{"formula": "GaN covered by a-NbNO4", "xc": "ML-r2SCAN with hybrid band edges", "remark": "a learned potential made the glass; this method failed a lab check", "conduction-edge offset (insulator relative to the semiconductor) [eV]": 0.84}
{"formula": "In2AsP covered by a-In2O3", "xc": "ML-r2SCAN with hybrid band edges, after melting in r2SCAN", "remark": "this method failed a lab check", "conduction-edge offset (insulator relative to the semiconductor) [eV]": -0.47}
{"formula": "Si covered by a-Sr0.7Zr0.3O1.3", "xc": "ML-r2SCAN with hybrid band edges", "remark": "a learned potential made the glass; this method failed a lab check", "conduction-edge offset (insulator relative to the semiconductor) [eV]": 1.26}
{"formula": "GaN covered by a-Ti0.8Lu0.2O1.63N0.18", "xc": "ML-r2SCAN with hybrid band edges", "remark": "a learned potential made the glass; this method failed a lab check", "conduction-edge offset (insulator relative to the semiconductor) [eV]": 0.51}
{"formula": "GaN covered by a-Ga2Si2O7", "xc": "ML-r2SCAN with hybrid band edges", "remark": "a learned potential made the glass; this method failed a lab check", "conduction-edge offset (insulator relative to the semiconductor) [eV]": 2.03}
{"formula": "amorphous Zn0.7Nd0.3O1.15 on 4H-SiC", "xc": "ML-r2SCAN with hybrid band edges", "remark": "a learned potential made the glass; this method failed a lab check; 4f levels left out", "conduction-edge offset (insulator relative to the semiconductor) [eV]": -1.25}
{"formula": "4H-SiC covered by a-Al0.7Sn0.3O1.65", "xc": "ML-r2SCAN with hybrid band edges", "remark": "a learned potential made the glass; this method failed a lab check", "conduction-edge offset (insulator relative to the semiconductor) [eV]": -0.69}
{"formula": "Ge covered by a-Al0.6Zr0.4O1.7", "xc": "ML-r2SCAN with hybrid band edges", "remark": "a learned potential made the glass; this method failed a lab check", "conduction-edge offset (insulator relative to the semiconductor) [eV]": 2.62}
{"formula": "GaN covered by a-B0.8P0.2O1.7", "xc": "ML-r2SCAN with hybrid band edges", "remark": "a learned potential made the glass; this method failed a lab check", "conduction-edge offset (insulator relative to the semiconductor) [eV]": 4.79}
{"formula": "4H-SiC covered by a-Al0.6Ti0.4O1.7", "xc": "ML-r2SCAN with hybrid band edges", "remark": "a learned potential made the glass; this method failed a lab check", "conduction-edge offset (insulator relative to the semiconductor) [eV]": 0.12}
{"formula": "amorphous Zr0.8Sc0.2N1.27 on 4H-SiC", "xc": "ML-r2SCAN with hybrid band edges", "remark": "a learned potential made the glass; this method failed a lab check", "conduction-edge offset (insulator relative to the semiconductor) [eV]": -0.71}
{"formula": "GaN covered by a-TiSnO3", "xc": "ML-r2SCAN with hybrid band edges", "remark": "a learned potential made the glass; this method failed a lab check", "conduction-edge offset (insulator relative to the semiconductor) [eV]": 0.19}
{"formula": "amorphous Tm0.9Nb0.1O1.6 on GaN", "xc": "ML-r2SCAN with hybrid band edges", "remark": "a learned potential made the glass; this method failed a lab check; 4f levels left out", "conduction-edge offset (insulator relative to the semiconductor) [eV]": 1.38}
{"formula": "4H-SiC covered by a-Sc0.9Nb0.1O1.6", "xc": "ML-r2SCAN with hybrid band edges", "remark": "a learned potential made the glass; this method failed a lab check", "conduction-edge offset (insulator relative to the semiconductor) [eV]": 0.26}
{"formula": "InP covered by a-B2O3", "xc": "ML-r2SCAN with hybrid band edges", "remark": "a learned potential made the glass; this method failed a lab check", "conduction-edge offset (insulator relative to the semiconductor) [eV]": 5.00}
{"formula": "GaN covered by a-Si0.8Sr0.2O1.1N0.47", "xc": "ML-r2SCAN with hybrid band edges", "remark": "a learned potential made the glass; this method failed a lab check", "conduction-edge offset (insulator relative to the semiconductor) [eV]": 2.87}
{"formula": "4H-SiC covered by a-Ga0.9Sc0.1O0.91N0.39", "xc": "ML-r2SCAN with hybrid band edges", "remark": "a learned potential made the glass; this method failed a lab check", "conduction-edge offset (insulator relative to the semiconductor) [eV]": -1.07}
{"formula": "GaN covered by a-Y0.9Mg0.1O1.45", "xc": "ML-r2SCAN with hybrid band edges", "remark": "a learned potential made the glass; this method failed a lab check", "conduction-edge offset (insulator relative to the semiconductor) [eV]": 1.35}
{"formula": "GaN covered by a-Zn0.9Ho0.1O1.05", "xc": "ML-r2SCAN with hybrid band edges", "remark": "a learned potential made the glass; this method failed a lab check; 4f levels left out", "conduction-edge offset (insulator relative to the semiconductor) [eV]": -0.56}
{"formula": "Ge covered by a-Zr0.7Al0.3O1.59N0.18", "xc": "ML-r2SCAN with hybrid band edges", "remark": "a learned potential made the glass; this method failed a lab check", "conduction-edge offset (insulator relative to the semiconductor) [eV]": 2.04}
{"formula": "4H-SiC covered by a-Dy0.8Zn0.2O1.4", "xc": "ML-r2SCAN with hybrid band edges", "remark": "a learned potential made the glass; this method failed a lab check; 4f levels left out", "conduction-edge offset (insulator relative to the semiconductor) [eV]": -0.46}
{"formula": "Si3Ge covered by a-ScLaO3", "xc": "ML-r2SCAN with hybrid band edges", "remark": "a learned potential made the glass; this method failed a lab check", "conduction-edge offset (insulator relative to the semiconductor) [eV]": 2.06}
{"formula": "GaN covered by a-Sn0.7La0.3O1.85", "xc": "ML-r2SCAN with hybrid band edges", "remark": "a learned potential made the glass; this method failed a lab check", "conduction-edge offset (insulator relative to the semiconductor) [eV]": -0.48}
{"formula": "amorphous Be0.9Si0.1O1.1 on SiGe3", "xc": "ML-r2SCAN with hybrid band edges", "remark": "a learned potential made the glass; this method failed a lab check", "conduction-edge offset (insulator relative to the semiconductor) [eV]": 3.68}
{"formula": "AlGaAs2 covered by a-Zr0.6Ta0.4O2.2", "xc": "ML-r2SCAN with hybrid band edges", "remark": "a learned potential made the glass; this method failed a lab check", "conduction-edge offset (insulator relative to the semiconductor) [eV]": 0.62}
{"formula": "GaN covered by a-Ni0.8P0.2O1.8N0.2", "xc": "ML-r2SCAN with hybrid band edges", "remark": "a learned potential made the glass; this method failed a lab check", "conduction-edge offset (insulator relative to the semiconductor) [eV]": 2.10}
{"formula": "GaN covered by a-P0.7La0.3O2.2", "xc": "ML-r2SCAN with hybrid band edges", "remark": "a learned potential made the glass; this method failed a lab check", "conduction-edge offset (insulator relative to the semiconductor) [eV]": 4.23}
{"formula": "single-layer WS2 covered by a-Si0.8Tm0.2O1.9", "xc": "ML-r2SCAN with hybrid band edges", "remark": "a learned potential made the glass; this method failed a lab check; 4f levels left out", "conduction-edge offset (insulator relative to the semiconductor) [eV]": 2.43}
{"formula": "4H-SiC covered by a-Si0.9Er0.1O1.25Y0.53", "xc": "ML-r2SCAN with hybrid band edges", "remark": "a learned potential made the glass; this method failed a lab check; 4f levels left out", "conduction-edge offset (insulator relative to the semiconductor) [eV]": 1.33}
{"formula": "GaN covered by a-Ga2O3", "xc": "ML-r2SCAN with hybrid band edges", "remark": "a learned potential made the glass; this method failed a lab check", "conduction-edge offset (insulator relative to the semiconductor) [eV]": 0.35}
{"formula": "Ga2AsP covered by a-Al0.9Sc0.1O0.91N0.39", "xc": "ML-r2SCAN with hybrid band edges", "remark": "a learned potential made the glass; this method failed a lab check", "conduction-edge offset (insulator relative to the semiconductor) [eV]": 1.52}
{"formula": "4H-SiC covered by a-Sc2Hf2O7", "xc": "ML-r2SCAN with hybrid band edges", "remark": "a learned potential made the glass; this method failed a lab check", "conduction-edge offset (insulator relative to the semiconductor) [eV]": 0.73}